Compound  Space group  Theory  V/N [Å³ per atom]
BaPb8Cd3S12  P1  ML-r2SCANh  26.4